Surrogate-model predictions

With estimated r2SCAN+rVV10, we obtain for P4/nmm ZrS(001) on Pnma HfSi(110) a work of separation of 1.3 J/m². With estimated r2SCAN+rVV10, we obtain for the interface between Pd(111) and Sr-terminated SrSnO₃(010) (remark: this method failed a lab check: a work of adhesion's change between two substrates) a work of separation of 1.03 J/m². With estimated r2SCAN+rVV10, we obtain for the BaAg₂(011)/Na(100) interface a work of separation of 0.6 J/m². Calculations on the NbAs(103)/BaMg₂P₂(0001) interface with estimated r2SCAN+rVV10 (remark: this method failed a lab check: work of separation) yield a work of separation of 1.07 J/m². Calculations on Pm-3m CsCl(110) on Pmc21 ScAlN2(110) [wurtzite (10-10)] with estimated r2SCAN+rVV10 yield a work of separation of 0.63 J/m². With estimated r2SCAN+rVV10, we obtain for Pd(001) on Al-ended Ti2AlN(0001) (211 MAX structure) (remark: this method has passed no lab check, and failed one on pairs that react) a work of separation of 5.06 J/m². With estimated r2SCAN+rVV10, we obtain for the Ta₂C(0001)/Si₂N₂O(110) interface (remark: this method failed a lab check: work of separation) a work of separation of 2.81 J/m². Calculations on I4/mmm NbGa3(001) on P4/nmm InBi(001) with estimated r2SCAN+rVV10 yield a work of separation of 1.3 J/m². Calculations on the Pt₂Si₃(0001)/TiSe₂(0001) interface with estimated r2SCAN+rVV10 yield a work of separation of 0.72 J/m². Calculations on the YNbO₄(010)/Ag₂SO₄(111) interface with estimated r2SCAN+rVV10 yield a work of separation of 0.63 J/m². Calculations on Pnma NiGe(101) on I4/mmm Ca4P2O(101) with estimated r2SCAN+rVV10 (remark: this method failed a lab check: work of separation) yield a work of separation of 1.55 J/m². Calculations on the CuS(0001)/Ir₂Si(001) interface with estimated r2SCAN+rVV10 yield a work of separation of 2.16 J/m². With estimated r2SCAN+rVV10, we obtain for P4/mcc TaTe4(100) on P4/mcc NbTe4(100) a work of separation of 0.43 J/m². Calculations on the PtCoO₂(011̄2)/CoAl(110) interface with estimated r2SCAN+rVV10 yield a work of separation of 2.97 J/m². Calculations on the Sc₃InN(110)/CuInS₂(110) interface with estimated r2SCAN+rVV10 (remark: this method failed a lab check: work of separation) yield a work of separation of 2.08 J/m². Calculations on the Ba₃V₂O₈(011̄2)/AlGaAs₂(112) [zincblende (110)] interface with estimated r2SCAN+rVV10 yield a work of separation of 1.09 J/m².